Properties predicted by machine learning for possibly hypothetical materials (not calculations)

We ran ML-r2SCAN+rVV10 on a-Ca0.52Sr0.48O0.74N0.17 (remark: a learned potential made the glass) and found that its formation energy is -2.36 eV/atom.
We ran ML-r2SCAN+rVV10 on a-(ZrO2)0.72(ZnO)0.15(HfO2)0.13 (remark: a learned potential made the glass) and found that its formation energy is -3.46 eV/atom.
We ran ML-r2SCAN+rVV10 on a-SnO2–Ta2O5 (88.9 mol% SnO2, 11.1 mol% Ta2O5) (remark: a learned potential made the glass) and found that its formation energy is -2.01 eV/atom.
We ran ML-r2SCAN+rVV10 on a-Si0.5Al0.36B0.14O1.36N0.26 (remark: a learned potential made the glass) and found that its formation energy is -2.62 eV/atom.
When a-(TiO2)0.736(Al2O3)0.099(MgO)0.165 is calculated with ML-r2SCAN+rVV10 (remark: a learned potential made the glass), the formation energy is -3.26 eV/atom.
When a-Pb67Al23N10 (at.%) is calculated with ML-r2SCAN (remark: a learned potential made the glass), the formation energy is -0.08 eV/atom.
We ran ML-r2SCAN+rVV10 on melt-quenched amorphous In–Mg–Sn–W–O (13.7 at.% In, 11.8 at.% Mg, 8.4 at.% Sn, 4.2 at.% W and 61.8 at.% O) (remark: a learned potential made the glass) and found that its formation energy is -2.13 eV/atom.
When a-W0.77Si0.13Al0.1O2.52N0.13 is calculated with ML-r2SCAN+rVV10 (remark: a learned potential made the glass), the formation energy is -2.30 eV/atom.
We ran ML-r2SCAN+rVV10 on amorphous Ta18Bi7Te75 (remark: a learned potential made the glass) and found that its formation energy is -0.15 eV/atom.
We ran ML-r2SCAN+rVV10 on a-Sb21Te50S29 (at.%) (remark: a learned potential made the glass) and found that its formation energy is -0.01 eV/atom.
We ran ML-r2SCAN+rVV10 on a-Si0.9B0.1O1.72N0.15 (remark: a learned potential made the glass) and found that its formation energy is -2.75 eV/atom.
When a-Mg0.46Si0.32Zr0.22O0.74N0.53 is calculated with ML-r2SCAN+rVV10 (remark: a learned potential made the glass), the formation energy is -2.31 eV/atom.